| Crystal | Space group | System | Functional | Remark | Result |
|---|---|---|---|---|---|
| SrCaPd₂ intermetallic | #123 | - | ML-r²SCAN | - | E_f -0.60 eV per atom |
| O₄SiTc (101) surface | #14 | - | ML-r²SCAN | - | γ_surf 1.41 J m⁻² |
| monolayer SnS on Pd(111) | - | - | ML-r2SCAN+rVV10 | - | unrelaxed interfacial cleavage energy 2.01 J m⁻² |
| silver antimonide Ag₂Sb | #12 | - | ML-r²SCAN | - | bulk resistivity at room temperature 18.6 micro-ohm cm |
| CoNi₆Cu intermetallic | #166 | - | ML-PBEsol+SOC | - | bulk resistivity at room temperature 3.05 micro-ohm cm |
| Hf7As2P2 | Imm2 | - | ML-r²SCAN | - | plasma energy ħω_p 2.62 eV |
| hafnium tin fluoride HfSn₂F₈ | #12 | - | ML-r2SCAN+rVV10 | - | E_f -3.17 eV per atom |
| MgZn7Te8O32 | C2 | - | ML-r²SCAN | without LO-TO splitting | highest optical phonon frequency at Γ 790 cm⁻¹ |
| Zr3Ta3Ge9Rh2 | P-6 | (0001) surface | ML-r²SCAN | - | r²SCAN ΔE_ads(S) -1.99 eV |
| lithium titanium sulfide Li₄Ti₃S₈ | #166 | (101̄1) facet | ML-r²SCAN | - | γ_surf 0.40 J m⁻² |
| scandium aluminum carbide Sc₃AlC₃ | #62 | (112) facet | ML-r²SCAN | - | work function φ 3.28 eV |
| LiTaRe₄ intermetallic | #216 | (110) facet | ML-r²SCAN | - | work function φ 4.30 eV |
| interface of SrHfO₃ with KNbO₃ on PrScO₃(001) | - | - | an ML model of a dielectric-dependent hybrid+SOC | this method failed a lab check | conduction band discontinuity ΔEc (positive if higher in KNbO₃) -3.01 eV |
| BiOSScSe | #62 | - | ML-G0W0 with spin-orbit coupling | - | predicted band gap 1.89 eV |
| Rh(111) on LiNbO3(11−20) (lithium niobate structure) | - | - | ML-r2SCAN+rVV10 | this method failed a lab check | interface separation energy 1.38 J m⁻² |
| Hf | P63/mmc | dilute Mg solute | ML-r²SCAN | - | heat of solution ΔH_sol from the pure element 0.38 eV |
| Nb in Al at 750 K | - | - | ML-r²SCAN | - | GB segregation free energy -0.37 eV |
| crystalline MoC on amorphous Al2O3 | - | - | ML-r²SCAN | a learned potential made the glass; this method failed a lab check | metal gate effective work function 4.15 eV |
| AsMgNU | #129 | - | ML-r²SCAN | - | bulk resistivity at room temperature 84 micro-ohm cm |
| barium radium strontium oxide Ba₂Ra₄Sr₉O₁₅ | #2 | - | ML-r²SCAN | - | average LTC at room temperature excluding isotope scattering, from r2SCAN Boltzmann transport calculations 1.79 W/m-K |
| molybdenum phosphide MoP | #141 | (112) facet | ML-r²SCAN | - | γ_surf 1.84 J m⁻² |
| scandium iron nickel carbide Sc₂FeNiC | #123 | (001) facet | ML-r²SCAN | - | γ_surf 1.98 J m⁻² |
| Hf3N4 | I-43d | O on N's site | ML-r2SCAN with HSE06 band edges | further charges may be stable | trap level Et − Ev (+/0) 1.92 eV |
| AsBeGeP | #24 | Ge(Be) defect, under the most favorable growth conditions for the defect | ML-r2SCAN with HSE06 band edges | further charges may be stable | ΔHf (EF = E_VBM + Eg/2) 1.08 eV |
| Zr₀.₈₂Ta₀.₁₈Ox glass | - | - | ML-r2SCAN+rVV10 | a learned potential made the glass | formation energy E_f -3.54 eV per atom |
| rhodium iridium copper boride RhIrCu₂B₂ | #9 | neutral V(B) defect, μ_B at the B-rich limit | ML-DFT-LDA | - | E_f 0.74 eV |
| thulium gallium telluride Tm₂GaTe | #141 | (001) facet | ML-r2SCAN+rVV10 | - | work function φ 3.89 eV |
| β-Al0.75In0.5Ga0.75O3/β-Al0.75In0.25GaO3 on β-Al1.5In0.5O3(001) | - | - | an ML model of a dielectric-dependent hybrid+SOC | this method failed a lab check | conduction band discontinuity ΔEc (positive if higher in β-Al₀.₇₅In₀.₂₅GaO₃) 0.40 eV |
| InSnO2F | P4mm | - | ML-HSE | - | optical permittivity ε_opt 4.01 |
| Ba12Ir2Au5 | C2/m | - | ML-r²SCAN | - | rigidity modulus 7.8 GPa |
| BaFe₂La₂ intermetallic | #139 | neutral V(Ba) defect, μ_Ba at the Ba-rich limit | ML-r²SCAN | - | E_f 1.47 eV |
| CrB(111) contact to ScPdSb(100), lattice match 3 | - | - | ML-r2SCAN+rVV10 with HSE06 band edges | this method failed a lab check | n-type Schottky barrier 0.49 eV |